Rough figures, taken from calculations and perturbed at random

HfO₂ (No. 14), Auᵢ diffusion, monoclinic, triply positive by approximate HSE06 hybrid DFT → energy barrier for three-dimensional migration 3.74 eV
InGaZnO₄ (No. 10), pair made of a N-for-O substitution and a Sn-for-In substitution, long-range-ordered alloy by approximate HSE06 hybrid DFT (remark: N_O–Sn_In(+5) may not be converged) → (+/5+) charge transition level above the VBM 1.51 eV
HfSiO4 (I41/amd), Al on Si's site next to P on Si's site by approximate HSE06 hybrid DFT → association energy (energy cost of separating the pair) for Al_Si⁻ + P_Si⁺ -> (Al_Si-P_Si)⁰ 0.66 eV
4H-SiC, pair made of a B-for-Si substitution and a Mg-for-Si substitution by approximate HSE06 hybrid DFT (remark: B_Si–Mg_Si can rearrange into a lower defect) → association energy (energy cost of separating the pair) for B_Si⁰ + Mg_Si⁺ -> (B_Si-Mg_Si)⁺ 0.65 eV
Al2O3 (R-3c), La migration by the vacancy mechanism, corundum, on Al's site, paired with a vacancy of Al, charge -3 by approximate r2SCAN meta-GGA (remark: The lowest form has the vacancy as far from the guest as the definition allows, so they may repel, and be kept together only by the definition) → energy barrier for three-dimensional migration 2.56 eV
wurtzite GaN (No. 186), pair made of a C-for-Ga substitution and an O-for-N substitution by approximate HSE06 hybrid DFT → association energy (energy cost of separating the pair) for neutral pair from neutral constituents 1.13 eV